Learned estimates of DFT results for materials that may not exist (not calculations):

According to ML-r2SCAN+rVV10 with HSE06 band edges, P-3m1 MgBr2(0001) on Fd-3m MgIn2S4(100) has a valence offset (film less substrate) of -0.42 eV.
At the ML-DFT-r2SCAN level, Hg and Ag on each other's sites in AgHg3 [P63/mmc] (charge: 0) shows an energy to exchange two nearby atoms of 0.29 eV.
At the ML-r2SCAN+rVV10 on a learned potential's paths level, migration of the Se vacancy in GeHg2Se2Te2 [No. 5] (ion charge: -2, path: the easiest) shows a migration barrier of 1.05 eV.
At the ML-DD-r2SCANH with spin-orbit coupling level, Ag2BaGeTe4 [No. 23] shows an estimated band gap of 0.48 eV.
At the ML-r2SCAN+rVV10 level, ScCd2MnTe [P4/mmm] shows an energy of formation of -0.34 eV/atom.
According to ML-DFT-r2SCAN, an AlCa3S8ScSn(010) slab [No. 7] has a surface energy of 0.56 J/m2.
According to ML-r2SCAN+rVV10 with HSE06 band edges, single-layer MoSi2N4 contacted by CuZn (110) (remark: this method failed a lab check) has an electron barrier of 0.86 eV.
According to ML-r2SCAN+rVV10 with HSE06 band edges, BaTe3 (001) with a CsS (101) overlayer has a valence offset (film less substrate) of 0.83 eV.
At the ML-DFT-HSE06 level, a CuInMg2S4(110) slab [No. 121] (from the bulk band edges) shows an ionization energy of 6.21 eV.
According to ML-r2SCAN+rVV10, single-layer HfSe2 contacted by Bi (01-12) has a unrelaxed work of separation of 0.34 J/m².
According to ML-DFT-r2SCAN, GeLiTe2 [No. 2] has a bulk modulus of 17.4 GPa.
According to ML-DFT-HSE06, GaLaO7RaSc2 [No. 2] has an estimated band gap of 5.52 eV.
At the ML-r2SCAN+rVV10 level, a-Ge14Se39Si14Te33 (remark: a learned potential made the glass) shows a density of 4.37 g/cm³.
At the ML-DFT-r2SCAN level, the (031) surface of SrNi2Si4 [Fddd] shows a surface energy of 1.08 J/m2.
According to ML-r2SCAN with HSE06's shift, amorphous Nb59Al41 oxide (remark: a learned potential made the glass; this method failed a lab check) has an estimated Tauc gap of 4.32 eV.
According to ML-r2SCAN+U+rVV10, Hg2O4Zr [No. 2] has a shear modulus of 29.2 GPa.
At the ML-DFT-r2SCAN level, a dilute Al impurity in fcc palladium shows a heat of solution from its element of -2.68 eV.
At the ML-r2SCAN+rVV10 with HSE06 band edges level, MoC (10-10) deposited on tetragonal GeO2 (110) (remark: this method failed a lab check) shows an electron barrier of 0.48 eV.
According to ML-r2SCAN+rVV10, Nb2O11SrV2 [No. 8] (temp. 300 K) has an isotopically pure lattice thermal conductivity of 1.78 W/(m K).
According to ML-DFT-HSE06, a strontium sulphate(101) slab [No. 88] (from the bulk band edges) has an ionization energy of 6.77 eV.
According to ML-DFT-HSE06, AlCaCoO5Sr [No. 19] has an estimated band gap of 2.65 eV.
According to ML-r2SCAN+rVV10 with HSE06 band edges, SrGd2O4 (001) with a XeF2 (211) overlayer (remark: 4f levels left out) has a valence offset (film less substrate) of -0.99 eV.
At the ML-DFT-r2SCAN level, Mo68Si32 metallic glass (remark: a learned potential made the glass) shows a formation energy of -0.07 eV/atom.
At the ML-DFT-HSE06 level, a FrLaTe3Zn(100) slab [No. 9] (from the bulk band edges) shows an ionization energy of 4.42 eV.